Approximate values from a learned model for possibly hypothetical materials.

CoNa2GeS4 in R-3 was studied in ML-r²SCAN shifted to the HSE06 gap, where its refractive index at long wavelengths equals 2.14.

Within ML-r²SCAN+rVV10 shifted to the HSE06 gap, Ac2CeRb3Se6 in R3 is found to have a refractive index at long wavelengths of 2.00.